Surrogate-model predictions for materials that may not exist:

When amorphous Si₀.₃₄B₀.₃₂Ti₀.₂₁Y₀.₁₃O₁.₀₂N₀.₅ is calculated with ML-r²SCAN (remark: a learned potential made the glass), the εs is 10. We ran ML-r²SCAN on amorphous Te₆₁Si₂₃Se₁₆ (remark: a learned potential made the glass) and found that its εs is 13. We ran ML-r²SCAN on amorphous Ti73La27 oxide (remark: a learned potential made the glass) and found that its εs is 29. When amorphous Al₂O₃-TiO₂-Lu₂O₃ (molar ratio 43.2:48.5:8.3) is calculated with ML-r²SCAN (remark: a learned potential made the glass), the εs is 14. We ran ML-r²SCAN on amorphous Si72Hf24Zr4 oxynitride with 23% N (remark: a learned potential made the glass) and found that its εs is 8. We ran ML-r²SCAN on amorphous SiO₂-K₂O-P₂O₅-B₂O₃ (molar ratio 67.5:15.2:9.9:7.3) (remark: a learned potential made the glass) and found that its εs is 5.0. When amorphous Ga43Zn27Sn23As7 oxide is calculated with ML-r²SCAN (remark: a learned potential made the glass), the εs is 13. When amorphous Lu₂O₃-HfO₂ (molar ratio 72.4:27.6) is calculated with ML-r²SCAN (remark: a learned potential made the glass), the εs is 16. When amorphous Zn56In20Si17Hf7 oxide is calculated with ML-r²SCAN (remark: a learned potential made the glass), the εs is 12. When amorphous Ge₃₂Sb₃₁Te₂₃N₁₄ is calculated with ML-r²SCAN (remark: a learned potential made the glass), the εs is 35. We ran ML-r²SCAN on amorphous Sn6Ge8In8Te78 (remark: a learned potential made the glass) and found that its εs is 36. We ran ML-r²SCAN on amorphous Al68Y32 oxide (remark: a learned potential made the glass) and found that its εs is 12. We ran ML-r²SCAN on amorphous W44Y43Zr13 oxide (remark: a learned potential made the glass) and found that its εs is 15. We ran ML-r²SCAN on amorphous TiO₂-Y₂O₃-HfO₂ (molar ratio 61.6:16.3:22.1) (remark: a learned potential made the glass) and found that its εs is 24. When amorphous Se₆₂Ti₃₄Si₄ is calculated with ML-r²SCAN (remark: a learned potential made the glass), the εs is 21. When amorphous In45Pb24Ta23Zn8 oxide is calculated with ML-r²SCAN (remark: a learned potential made the glass), the εs is 20. When amorphous Mo86Ta14 oxide is calculated with ML-r²SCAN (remark: a learned potential made the glass), the εs is 15. We ran ML-r²SCAN on amorphous Bi₂O₃-ZnO-La₂O₃-TiO₂ (molar ratio 57.7:27.6:4.9:9.8) (remark: a learned potential made the glass) and found that its εs is 24. We ran ML-r²SCAN on amorphous Zr94Si4Co2 oxide (remark: a learned potential made the glass) and found that its εs is 23. We ran ML-r²SCAN on amorphous ZnO-B₂O₃-GeO₂-In₂O₃ (molar ratio 45:16.9:30:8.1) (remark: a learned potential made the glass) and found that its εs is 10. We ran ML-r²SCAN on amorphous As46Ga19Te35 (remark: a learned potential made the glass) and found that its εs is 19. When amorphous Te₀.₇₆La₀.₂Al₀.₀₄O₁.₀₆N₀.₅₅ is calculated with ML-r²SCAN (remark: a learned potential made the glass), the εs is 20. When amorphous Ta₂O₅-Bi₂O₃-Al₂O₃ (molar ratio 52:40:8) is calculated with ML-r²SCAN (remark: a learned potential made the glass), the εs is 22. When amorphous Al₂O₃-Lu₂O₃-La₂O₃ (32 mol% Lu₂O₃ and 11 mol% La₂O₃, balance Al₂O₃) is calculated with ML-r²SCAN (remark: a learned potential made the glass), the εs is 12. We ran ML-r²SCAN on amorphous Al₀.₆₇La₀.₁₉Si₀.₁₄O₀.₆₃N₀.₆₃ (remark: a learned potential made the glass) and found that its εs is 13. We ran ML-r²SCAN on amorphous WO₂.₁₁N₀.₅₉ (remark: a learned potential made the glass) and found that its εs is 15. We ran ML-r²SCAN on amorphous La₀.₅₄Zr₀.₄₆O₁.₁₉N₀.₃₆ (remark: a learned potential made the glass) and found that its εs is 26. When amorphous Al57La43 oxide is calculated with ML-r²SCAN (remark: a learned potential made the glass), the εs is 16. When amorphous Sb75In25 oxide is calculated with ML-r²SCAN (remark: a learned potential made the glass), the εs is 15. We ran ML-r²SCAN on amorphous Si₀.₈₈K₀.₁₂O₀.₁₉N₁.₀₉ (remark: a learned potential made the glass) and found that its εs is 8. We ran ML-r²SCAN on amorphous Zn66Fe17W17 oxide (remark: a learned potential made the glass) and found that its εs is 14. We ran ML-r²SCAN on amorphous Nb₀.₇₆Zr₀.₂₄O₀.₆₁N₁.₁₈ (remark: a learned potential made the glass) and found that its εs is 32.